Calculated results with some random noise added

| compound | system | theory | result |
|---|---|---|---|
| zinc blende TeZn | Cl hopping between interstitial positions, q=-1 | approximate r2SCAN meta-GGA | migration barrier for 3D diffusion 0.22 eV |
| orthorhombic N2OSi2 | Ge hopping between interstitial positions, q=0 | approximate r2SCAN meta-GGA | migration energy along [0 0 1] 1.11 eV |